Estimates, from a fitted model

Columns: ML-estimated formation energy [eV/atom]; ML-estimated bulk modulus [GPa]
Co16Se7, -0.15, 99
FeIn, 0.02, 84
SiClN (R3m), -1.3, 35.7
CuVS, -0.66, 98
Pr2NiN3, -1.1, 137
Mo7Ga3, -0.14, 220
beryllium molybdate (BeMoO4), -2.3, 44.7
HfAl1.6Zn1.4, -0.46, 107
neodymium dioxide (NdO2), -3.2, 156
Rb2I29, -0.20, 8.5
AuSb, -0.05, 68
MgH4(IO)2, -1.2, 17.1
Rb2Al8Sn3O12F14, -3.2, 97
Ni(AsF6)2, -2.2, 20.4
LaB2, -0.55, 127
Li7Si2, -0.25, 28.9
Bi2Co1.8Ga2.2O9, -1.6, 100
Mg3Mo2Al18, -0.17, 93
Mg4Ta6N12O, -1.4, 234
Ga3Bi5O12, -1.6, 74
Ho2Mo3Se6S3, -1.2, 63
La2Cu17, -0.09, 104
FeSi2Ag4S7, -0.54, 61
La2Sn0.05Sb0.95, -1.0, 55
Ce3MoP5, -1.3, 92
Tm2Fe2CoO7, -2.6, 174
potassium auride (KAu), -0.26, 20.3
tetragonal RePH4O4 (I41/a), -1.3, 23.4
HCl6, -0.12, 6.2
Cu3Ta, 0.03, 165
TmTiF7, -3.9, 42.2
Nb2As3, -0.62, 144